{"formula": "Mo (110)/ThOSe (001) junction", "xc": "ML-r2SCAN+rVV10", "remark": "this method failed a lab check", "work per unit area to separate the interface into two free surfaces [J m-2]": 1.84}
{"formula": "Fm-3m DyH2(111) on Pbcn MgNb2O6(010)", "xc": "ML-r2SCAN+rVV10", "remark": "this method failed a lab check", "work per unit area to separate the interface into two free surfaces [J m-2]": 1.59}
{"formula": "SiGe (110)/Cs2SnCl6 (110) junction", "xc": "ML-r2SCAN+rVV10", "remark": "this method failed a lab check", "work per unit area to separate the interface into two free surfaces [J m-2]": 0.57}
{"formula": "Mg2Si (110)/AgCl (110) junction", "xc": "ML-r2SCAN+rVV10", "remark": "this method failed a lab check", "work per unit area to separate the interface into two free surfaces [J m-2]": 1.70}
{"formula": "Mo5Ge3 (100)/Nb2Se9 (001) junction", "xc": "ML-r2SCAN+rVV10", "remark": "this method failed a lab check", "work per unit area to separate the interface into two free surfaces [J m-2]": 2.24}
{"formula": "Cs2TeCl6 (100)/tetragonal ZrO2 (001) junction", "xc": "ML-r2SCAN+rVV10", "remark": "this method failed a lab check", "work per unit area to separate the interface into two free surfaces [J m-2]": 0.25}
{"formula": "rhombohedral Al2O3 (0001)/CeO2 (111) junction", "xc": "ML-r2SCAN+rVV10", "remark": "this method failed a lab check", "work per unit area to separate the interface into two free surfaces [J m-2]": 1.47}
{"formula": "SnTe (111)/BeTe (111)B junction", "xc": "ML-r2SCAN+rVV10", "remark": "this method failed a lab check", "work per unit area to separate the interface into two free surfaces [J m-2]": 0.66}